Surrogate-model predictions

PbFCl-type NdSF(001) with an orthorhombic Pt3Ge2(001) overlayer by ML-predicted r2SCAN+rVV10 (remark: this method failed a lab check: work of separation) => interfacial work of separation 0.77 J/m2
Pb(001) on YB6(111) (calcium hexaboride structure) by ML-predicted r2SCAN+rVV10 (remark: this method has passed no lab check, and failed one on pairs that react) => interfacial work of separation 0.71 J/m2
tetragonal AlGaAs2(100) [zincblende (110)] with an orthorhombic SiSe2(010) overlayer by ML-predicted r2SCAN+rVV10 => interfacial work of separation 0.2 J/m2
rhombohedral NaTlO2(10-14) with an orthorhombic NiSi(001) overlayer by ML-predicted r2SCAN+rVV10 (remark: this method failed a lab check: work of separation) => interfacial work of separation 2.51 J/m2
Fe(110) on WSi-ended W5Si3(110) (W5Si3 structure) by ML-predicted r2SCAN+rVV10 (remark: this method has passed no lab check, and failed one on pairs that react) => interfacial work of separation 4.91 J/m2
fcc Al(100) with a monoclinic Ni3Sn4(100) overlayer by ML-predicted r2SCAN+rVV10 => interfacial work of separation 2.79 J/m2
orthorhombic Sr2Sn(101) with an orthorhombic Cr3C2(101) overlayer by ML-predicted r2SCAN+rVV10 (remark: this method failed a lab check: work of separation) => interfacial work of separation 2.15 J/m2
trigonal HfSe2(0001) with a hexagonal Zr(10-11) overlayer by ML-predicted r2SCAN+rVV10 (remark: this method failed a lab check: work of separation) => interfacial work of separation 1.81 J/m2
stannite Cu2CdSnTe4(101) with a hexagonal Co(10-11) overlayer by ML-predicted r2SCAN+rVV10 (remark: this method failed a lab check: work of separation) => interfacial work of separation 2.08 J/m2
cubic Ti2C(111) with a trigonal ZrTe2(0001) overlayer by ML-predicted r2SCAN+rVV10 => interfacial work of separation 2.2 J/m2
I4/m Ti5Se4(100) on Pm-3m ZrRh3(110) by ML-predicted r2SCAN+rVV10 => interfacial work of separation 2.59 J/m2
Pm-3m AuZn(110) on Pnma MoO3(100) by ML-predicted r2SCAN+rVV10 (remark: this method failed a lab check: work of separation) => interfacial work of separation 0.75 J/m2
rhombohedral NdAlO3(11-20) with a cubic Nb3Sn(110) overlayer by ML-predicted r2SCAN+rVV10 (remark: this method failed a lab check: work of separation) => interfacial work of separation 2.37 J/m2
fcc Co(100) with a cubic RuAl(110) overlayer by ML-predicted r2SCAN+rVV10 => interfacial work of separation 4.57 J/m2
orthorhombic Ca2Si(011) with an orthorhombic ZrSi(001) overlayer by ML-predicted r2SCAN+rVV10 (remark: this method failed a lab check: work of separation) => interfacial work of separation 1.51 J/m2
Pbcn W2C(101) on Pnnm CaBr2(100) by ML-predicted r2SCAN+rVV10 (remark: this method failed a lab check: work of separation) => interfacial work of separation 0.95 J/m2
hexagonal Ta4AlC3(0001) with a fcc Al(100) overlayer by ML-predicted r2SCAN+rVV10 => interfacial work of separation 4.11 J/m2
hexagonal LaCu2(10-11) with a tetragonal TiSb2(101) overlayer by ML-predicted r2SCAN+rVV10 => interfacial work of separation 2 J/m2
orthorhombic AlInN2(010) [wurtzite (10-10)] with a rhombohedral KDyS2(0001) overlayer by ML-predicted r2SCAN+rVV10 => interfacial work of separation 0.45 J/m2
Heusler Co2MnGe(111) with a cubic ScPt3(100) overlayer by ML-predicted r2SCAN+rVV10 => interfacial work of separation 4.37 J/m2
orthorhombic YCuS2(100) with a rhombohedral PdCoO2(01-15) overlayer by ML-predicted r2SCAN+rVV10 (remark: this method failed a lab check: work of separation) => interfacial work of separation 1.28 J/m2
orthorhombic Rb2Se3(110) with a hexagonal ZnO(10-10) overlayer by ML-predicted r2SCAN+rVV10 => interfacial work of separation 0.49 J/m2
B2 TbMg(111) with a tetragonal Pt3Ge(211) overlayer by ML-predicted r2SCAN+rVV10 => interfacial work of separation 3.99 J/m2
orthorhombic Hf3AlN(001) with a tetragonal TiSb2(110) overlayer by ML-predicted r2SCAN+rVV10 => interfacial work of separation 2.29 J/m2